crystal; symmetry; functional; remark; predicted band gap E_g [eV]
Au1 Ga1 In1 Pt1 Te4; No. 82; ML-HSE06; -; 0.00
W12H30I4N2; C2/m; ML-HSE06; -; 1.72
Ga1 S15 Se3 Ta1 W8; No. 156; ML-DD-r2SCANH with spin-orbit coupling; -; 1.37
B7 Cd1 Fe8 Li16 O32; No. 5; ML-HSE06; -; 1.79
C₄H₁₆B₅NO₁₁; No. 1; ML-HSE06; -; 7.39
MgCo2Mn4O12; C2; ML-HSE06; -; 3.31
Hg1 In1 Sn1 Te3; No. 9; ML-HSE06; -; 0.18
C₇H₁₁Cl₃O; No. 2; ML-HSE06; -; 5.63
ordered PdGe₀.₇₅Si₀.₂₅; No. 6; ML-HSE06; -; 0.00
Cs1 Na1 S3 Zr1; No. 11; ML-HSE06; -; 2.65
Bi2 Ga3 Hf1 Pt18; No. 123; ML-HSE06; -; 0.00
Br1 H15 N2 O1 Sn19; No. 2; ML-HSE06; -; 0.89
C13H16O4; P-1; ML-HSE06; -; 4.31
Cl6 S4 Se4 Sn3 W4; No. 1; ML-G0W0 with spin-orbit coupling; -; 2.07
Cu1 Ni2 Sb3 Sr2; No. 194; ML-HSE06; -; 0.00
As1 Ga1 Te1; No. 31; ML-G0W0 with spin-orbit coupling; -; 1.29
CaHo4TiW8O33; P-1; ML-HSE06; 4f levels left out; 4.94
Be8BI3F16; Imm2; ML-HSE06; -; 4.37
Dy2 S1 Se2; No. 71; ML-HSE06; 4f levels left out; 2.16
F9 Hg2 Rb3 Sr1; No. 157; ML-HSE06; -; 4.00
F4 H2 Se1 Zn4; No. 36; ML-HSE06; -; 4.21
Li2 S3 Tb1; No. 5; ML-HSE06; 4f levels left out; 2.33
Ca1 La2 Se4; No. 62; ML-HSE06; -; 2.15
H₂₀C₁₆NCl₄; No. 58; ML-HSE06; -; 1.04